Surrogate-model predictions

Q: What does ML-r²SCAN+rVV10 give for Pm-3m VIr3(111) on P63/mmc La(0001)?
A: The work of separation is 3.8 J m-2.

Task: estimate the ML-r²SCAN+rVV10 result for rhombohedral Ti2O3(0001) on top of hexagonal Zr(0001).
Answer: work of separation 2.2 J m-2

Q: What does ML-r²SCAN+rVV10 give for hexagonal MnTe(0001) on top of orthorhombic BaCu2Se2(100)?
A: The work of separation is 0.9 J m-2.

Q: What does ML-r²SCAN+rVV10 give for hexagonal YSi2(10-11) on top of cubic Al(110)?
A: The work of separation is 1.5 J m-2.